Estimates from a network trained on simulations for known or invented materials (not calculations)

According to ML-r²SCAN with hybrid band edges, a Si channel with an amorphous Ti<sub>x</sub>Si<sub>1−x</sub>O<sub>2</sub> (x = 0.6) dielectric (remark: a learned potential made the glass; this method failed a lab check) has a CBO (insulator relative to the semiconductor) of 0.71 eV.

At the ML-r²SCAN with hybrid band edges level, amorphous Lu0.9Si0.1O1.55 on GaN (remark: a learned potential made the glass; this method failed a lab check) shows a CBO (insulator relative to the semiconductor) of 1.65 eV.

According to ML-r²SCAN with hybrid band edges, a 4H-SiC channel with an amorphous In<sub>0.8</sub>Si<sub>0.2</sub>O<sub>1.6</sub> dielectric (remark: a learned potential made the glass; this method failed a lab check) has a CBO (insulator relative to the semiconductor) of -1.81 eV.

According to ML-r²SCAN with hybrid band edges, a GaN channel with an amorphous Ge<sub>0.9</sub>Al<sub>0.1</sub>O<sub>1.95</sub> dielectric (remark: a learned potential made the glass; this method failed a lab check) has a CBO (insulator relative to the semiconductor) of 1.10 eV.

At the ML-r²SCAN with hybrid band edges level, a Si channel with an amorphous Al<sub>0.6</sub>Sn<sub>0.4</sub>O<sub>1.7</sub> dielectric (remark: a learned potential made the glass; this method failed a lab check) shows a CBO (insulator relative to the semiconductor) of -0.32 eV.

According to ML-r²SCAN with hybrid band edges, a WSe<sub>2</sub> monolayer channel with an amorphous Ge<sub>0.7</sub>Er<sub>0.3</sub>O<sub>1.85</sub> dielectric (remark: a learned potential made the glass; this method failed a lab check; 4f levels left out) has a CBO (insulator relative to the semiconductor) of 0.28 eV.

According to ML-r²SCAN with hybrid band edges, a SiGe channel with an amorphous Si<sub>0.6</sub>Sc<sub>0.4</sub>O<sub>1.8</sub> dielectric (remark: a learned potential made the glass; this method failed a lab check) has a CBO (insulator relative to the semiconductor) of 2.85 eV.

According to ML-r²SCAN with hybrid band edges, a Si channel with an amorphous Y<sub>0.6</sub>Mg<sub>0.4</sub>O<sub>0.79</sub>N<sub>0.34</sub> dielectric (remark: a learned potential made the glass; this method failed a lab check) has a CBO (insulator relative to the semiconductor) of 1.00 eV.

At the ML-r²SCAN with hybrid band edges level, an InGaAs<sub>2</sub> channel with an amorphous HfO<sub>1.71</sub>N<sub>0.19</sub> dielectric (remark: a learned potential made the glass; this method failed a lab check) shows a CBO (insulator relative to the semiconductor) of 2.64 eV.

According to ML-r²SCAN with hybrid band edges, an InAlAs<sub>2</sub> channel with an amorphous La<sub>0.7</sub>B<sub>0.3</sub>O<sub>1.29</sub>N<sub>0.14</sub> dielectric (remark: a learned potential made the glass; this method failed a lab check) has a CBO (insulator relative to the semiconductor) of 1.97 eV.

According to ML-r²SCAN with hybrid band edges, a GaN channel with an amorphous Ca<sub>0.6</sub>Zr<sub>0.4</sub>Te<sub>1.4</sub> dielectric (remark: a learned potential made the glass; this method failed a lab check) has a CBO (insulator relative to the semiconductor) of 1.00 eV.

At the ML-r²SCAN with hybrid band edges level, a WSe<sub>2</sub> monolayer channel with an amorphous Tb<sub>0.7</sub>Zr<sub>0.3</sub>O<sub>1.65</sub> dielectric (remark: a learned potential made the glass; this method failed a lab check; 4f levels left out) shows a CBO (insulator relative to the semiconductor) of 2.46 eV.

At the ML-r²SCAN with hybrid band edges level, amorphous Ti0.9Sm0.1O1.19N0.51 on InP (remark: a learned potential made the glass; this method failed a lab check; 4f levels left out) shows a CBO (insulator relative to the semiconductor) of 0.90 eV.

According to ML-r²SCAN with hybrid band edges, a Ga<sub>2</sub>AsP channel with an amorphous Mg<sub>0.6</sub>Al<sub>0.4</sub>O<sub>1.2</sub> dielectric (remark: a learned potential made the glass; this method failed a lab check) has a CBO (insulator relative to the semiconductor) of 1.46 eV.

According to ML-r²SCAN with hybrid band edges, a WSe<sub>2</sub> monolayer channel with an amorphous Dy<sub>2</sub>O<sub>3</sub> dielectric (remark: a learned potential made the glass; this method failed a lab check; 4f levels left out) has a CBO (insulator relative to the semiconductor) of 2.51 eV.

At the ML-r²SCAN with hybrid band edges level, amorphous Tm0.9Si0.1O1.55 on GaN (remark: a learned potential made the glass; this method failed a lab check; 4f levels left out) shows a CBO (insulator relative to the semiconductor) of 1.72 eV.

At the ML-r²SCAN with hybrid band edges level, a 4H-SiC channel with an amorphous Y<sub>0.7</sub>Ti<sub>0.3</sub>ON<sub>0.43</sub> dielectric (remark: a learned potential made the glass; this method failed a lab check) shows a CBO (insulator relative to the semiconductor) of -0.28 eV.

At the ML-r²SCAN with hybrid band edges level, a WSe<sub>2</sub> monolayer channel with an amorphous Si<sub>0.6</sub>Al<sub>0.4</sub>N<sub>1.2</sub> dielectric (remark: a learned potential made the glass; this method failed a lab check) shows a CBO (insulator relative to the semiconductor) of 1.10 eV.

According to ML-r²SCAN with hybrid band edges, a 4H-SiC channel with an amorphous Si<sub>0.7</sub>Tm<sub>0.3</sub>O<sub>1.85</sub> dielectric (remark: a learned potential made the glass; this method failed a lab check; 4f levels left out) has a CBO (insulator relative to the semiconductor) of 2.05 eV.

According to ML-r²SCAN with hybrid band edges, a 3C-SiC channel with an amorphous Hf<sub>0.8</sub>Sc<sub>0.2</sub>O<sub>1.9</sub> dielectric (remark: a learned potential made the glass; this method failed a lab check) has a CBO (insulator relative to the semiconductor) of 2.48 eV.

At the ML-r²SCAN with hybrid band edges level, a MoS<sub>2</sub> monolayer channel with an amorphous La<sub>0.8</sub>Tm<sub>0.2</sub>O<sub>1.5</sub> dielectric (remark: a learned potential made the glass; this method failed a lab check; 4f levels left out) shows a CBO (insulator relative to the semiconductor) of 3.71 eV.

According to ML-r²SCAN with hybrid band edges, a MoTe<sub>2</sub> monolayer channel with an amorphous GaO<sub>0.91</sub>N<sub>0.39</sub> dielectric (remark: a learned potential made the glass; this method failed a lab check) has a CBO (insulator relative to the semiconductor) of -0.37 eV.

According to ML-r²SCAN with hybrid band edges, a Ge channel with an amorphous Th<sub>x</sub>Si<sub>1−x</sub>O<sub>2</sub> (x = 0.9) dielectric (remark: a learned potential made the glass; this method failed a lab check) has a CBO (insulator relative to the semiconductor) of 3.00 eV.

At the ML-r²SCAN with hybrid band edges level, a GaN channel with an amorphous La<sub>0.9</sub>Sc<sub>0.1</sub>O<sub>1.5</sub> dielectric (remark: a learned potential made the glass; this method failed a lab check) shows a CBO (insulator relative to the semiconductor) of 1.72 eV.